Estimates for ideal, clean interfaces

formula	theory	remark	work of separation [J/m2]
La (111)–Ta2O5 (100) interface	estimated r²SCAN+rVV10	this method failed a lab check: a work of adhesion's change between two substrates	1.7
CaCl2 (110) covered by β-W (110)	estimated r²SCAN+rVV10	this method failed a lab check: work of separation	0.73
AgMg (110)–Zr-terminated Zr2SnC (0001) interface	estimated r²SCAN+rVV10	this method has passed no lab check, and failed one on pairs that react	2.72
Cu2GeSe3 (010) covered by Pb (100)	estimated r²SCAN+rVV10	this method failed a lab check: work of separation	0.76
YRh2 (111) covered by Ir (100)	estimated r²SCAN+rVV10	-	4.9
NbIr3 (111) covered by LuPd (111)	estimated r²SCAN+rVV10	-	3.71
MoSe2 (0001) covered by Rb2Te (111)	estimated r²SCAN+rVV10	-	0.25
4H SiC (0001)A covered by MgPSe3 (0001)	estimated r²SCAN+rVV10	-	0.86
PtTe (0001) covered by Ta5Si3 (110)	estimated r²SCAN+rVV10	-	2.21
I4/mmm In(110) on P-1 HfZrO4(110) [baddeleyite (110)]	estimated r²SCAN+rVV10	this method failed a lab check: work of separation	0.79
Pm-3m Ti3InN(100) on Im-3m Mo(110)	estimated r²SCAN+rVV10	-	4.24
I4/mcm CuAl2(211) on Pbcn V2C(010)	estimated r²SCAN+rVV10	-	3.91
Fm-3m ErAs(100) on I-42d CuInSe2(110)	estimated r²SCAN+rVV10	this method failed a lab check: work of separation	0.85
Mo3Al2C (110) covered by MgCu2 (110)	estimated r²SCAN+rVV10	-	3.68
YGe3 (010) covered by Fe3Si (110)	estimated r²SCAN+rVV10	-	3.2
Hf5Te4 (100) covered by Co2MnSi (110)	estimated r²SCAN+rVV10	-	1.49